ML-r²SCAN predicts that the crystalline Mo3Ir/a-HfO2 interface (remark: a learned potential made the glass; this method failed a lab check) has an EWF of 4.14 eV.

ML-HSE06 predicts that a sodium-for-barium substitution (NaBa) in Ba3Ca3Sb2N2 (space group P63/mmc) (remark: further charges may be stable) has an ε(0/-) − Ev of 0.00 eV.

ML-r2SCAN+rVV10 predicts that Cu2CdSiSe4 (010) on NiF2 (100) (remark: this method failed a lab check) has a work of separation W_sep of 0.39 J/m2.

ML-r2SCAN+rVV10 gives Ga7GeAs3S4 (space group R3m) an estimated bandgap energy of 1.12 eV.